Estimates for ideal, clean interfaces

ML-predicted r²SCAN+rVV10 predicts that the Sc3InN(110)/Cd(0001) interface has a work of separation of 1.6 J/m².